monoclinic CaHfGeO5 (C2/c), H interstitial defect (H_i) | ML-r²SCAN with HSE06 band edges (remark: further charges may be stable) | (0/+) donor level above the valence band: 4.53 eV
rhombohedral Cs2NaPt3RhTe6(0001) surface (R-3m) | ML-r²SCAN+rVV10 | E_vac − E_VBM: 2.68 eV
orthorhombic Mo3TaTc4C4(031) surface (Pma2) | ML-r²SCAN | γ_surf: 2.73 J/m^2
triclinic Mg15PtTi16O48 (P1), single Pt ↔ Ti site swap, charge: 0 | ML-r²SCAN | total energy change on exchanging the positions of two nearby atoms: -0.38 eV
trigonal Gd2HgO4 (P-3m1) | ML-r²SCAN | estimated band gap: 2.80 eV
Sn solute in hcp Co at 450 K | ML-r²SCAN | free energy change per solute atom on segregation from the bulk to grain boundaries: -0.58 eV
cubic Ru7PdSi16 (Fm-3m), interstitial Si (Si_i) diffusion, path: the easiest | ML-r²SCAN on a learned potential's paths | migration barrier: 1.22 eV
orthorhombic Mg2CrCdIn5S12 (Amm2) | ML-r²SCAN (remark: without LO-TO splitting) | highest Γ-point phonon frequency: 372 1/cm
Nd2O2Te (103) [I4/mmm]/LaZn5 (0001) [P6/mmm] interface | ML-r²SCAN+rVV10 (remark: this method failed a lab check) | W_sep: 1.23 J/m^2
La2MgPd2 (P4/mbm), neutral Mg vacancy, Mg-rich | ML-r²SCAN | ΔEf: 1.31 eV
Ca3ZrV2O9 (C2) | ML-r²SCAN+U and HSE06 | low-frequency dielectric constant: 54.5
monoclinic Sr15Y4In3Ga15Pt3(001) surface (Cm) | ML-r²SCAN | γ_surf: 0.51 J/m^2
Dy3WO6(BO3) (P63) | ML-r²SCAN | electron band mass: 3.1 m_e
In0.125Ga0.875As0.25Sb0.75/In0.4375Al0.5625As on InAs(110) | ML-HSE06 with spin–orbit coupling (remark: this method failed a lab check) | conduction band lineup (In0.4375Al0.5625As measured from In0.125Ga0.875As0.25Sb0.75): -0.08 eV
monoclinic CdGa2NpCl8 (P2/m) | ML-r²SCAN+rVV10 | hole effective mass: 1.85 m_e
P6/mmm HfB2(10-11) on F-43m GaN(110) | ML-r²SCAN+rVV10 with HSE06 band edges (remark: this method failed a lab check) | electron Schottky barrier: 0.68 eV